Machine-learning estimates, not calculations

Q: What does ML-estimated r2SCAN+rVV10 give for D0a TaNi$_{3}$(100)/cubic magnesium germanide (111) (remark: this method failed a lab check: work of separation)?
A: The work of separation is 2 J/m².

Task: estimate the ML-estimated r2SCAN+rVV10 result for cubic HfRu(110)/α-Ti$_{3}$SiC$_{2}$(10$\bar{1}$2).
Answer: work of separation 4 J/m²

Task: estimate the ML-estimated r2SCAN+rVV10 result for P-6m2 NbN(10-10) on P-3m1 Pr2O2S(0001) (remark: this method failed a lab check: work of separation).
Answer: work of separation 1 J/m²

Q: What does ML-estimated r2SCAN+rVV10 give for cubic LuRh$_{2}$(100)/cubic calcium(110)?
A: The work of separation is 2.7 J/m².

Q: What does ML-estimated r2SCAN+rVV10 give for cubic vanadium nitride (100)/hexagonal indium nitride (11$\bar{2}$0) (remark: this method failed a lab check: work of separation)?
A: The work of separation is 1.6 J/m².

Task: estimate the ML-estimated r2SCAN+rVV10 result for fcc copper(110)/rock-salt neodymium nitride (100) (remark: this method failed a lab check: work of separation).
Answer: work of separation 2 J/m²

Q: What does ML-estimated r2SCAN+rVV10 give for trigonal cadmium metaarsenate (10$\bar{1}$1)/triclinic Te$_{3}$SeO$_{8}$(001)?
A: The work of separation is 0.6 J/m².

Task: estimate the ML-estimated r2SCAN+rVV10 result for cubic Ca$_{3}$SnO(110)/orthorhombic scandium(III) telluride (001).
Answer: work of separation 0.9 J/m²

Task: estimate the ML-estimated r2SCAN+rVV10 result for tetragonal yttrium disilicide (101)/trigonal Ni$_{2}$In$_{3}$(0001).
Answer: work of separation 2.2 J/m²

Q: What does ML-estimated r2SCAN+rVV10 give for cementite-type Cr$_{3}$C(011)/rhombohedral sodium nitrate (10$\bar{1}$4) (remark: this method failed a lab check: work of separation)?
A: The work of separation is 1.9 J/m².

Task: estimate the ML-estimated r2SCAN+rVV10 result for WC-type molybdenum phosphide (10$\bar{1}$0)/tetragonal molybdenum dioxide (100).
Answer: work of separation 1 J/m²

Q: What does ML-estimated r2SCAN+rVV10 give for Fd-3m C(100) on Pnma Sr3GeO(010)?
A: The work of separation is 1.5 J/m².